Estimated by a model fitted to DFT

Formula, Method, Remark, W_sep [J m⁻²]
Fm-3m Ca(100) on P4/mmm TiAlN2(001) [rock salt (100)], ML-r2SCAN+rVV10, -, 0.87
Pm-3m CoAl(110) on P63/mmc PtSn(10-11), ML-r2SCAN+rVV10, -, 2.84
Nb2AlC (0001) (P63/mmc)/ZrW2 (111) (Fd-3m) interface, ML-r2SCAN+rVV10, -, 6.36
Ta (110)/Hf-terminated SrHfO3 (010) stack, ML-r2SCAN+rVV10, this method failed a lab check: a work of adhesion's change between two substrates, 2.02
HfH2 (101) (I4/mmm)/Y3GaO6 (110) (Cmc21) interface, ML-r2SCAN+rVV10, this method failed a lab check: work of separation, 1.4
TaN (10-11) (P-62m)/TmIn3 (100) (Pm-3m) interface, ML-r2SCAN+rVV10, -, 2.38
I4/mcm Ta2Si(101) on Pm-3m TmAu(110), ML-r2SCAN+rVV10, -, 2.97
Cu (100) (Fm-3m)/ZrO2 (210) (Pca21) interface, ML-r2SCAN+rVV10, this method failed a lab check: work of separation, 1.2
Ag2BaGeS4 (001) (I-42m)/Ba2ZrS4 (001) (I4/mmm) interface, ML-r2SCAN+rVV10, -, 0.6
Fm-3m Cu(110) on Fm-3m Li2Se(110), ML-r2SCAN+rVV10, this method failed a lab check: work of separation, 1.16
Pm-3m Pd3Sn(111) on Fm-3m Pb(110), ML-r2SCAN+rVV10, -, 1.95
TiIr3 (111) (Pm-3m)/Cu (111) (Fm-3m) interface, ML-r2SCAN+rVV10, -, 3.92